formula  method  remark  valence band lineup (InAs0.5P0.5 measured from In0.25Al0.375Ga0.375As) [eV]
InAsP (P fraction 0.5)/In0.25Al0.375Ga0.375As heterostructure, pseudomorphic on InP(001)  ML-HSE06 + SOC  this method failed a lab check  -0.02